# Learned estimates of DFT results for real and hypothetical materials

crystal	space group	system	theory	E_vac − E_VBM [eV]
Y2V6S9O9 (010) surface	Cm	from the bulk band edges	ML-r2SCAN	6.32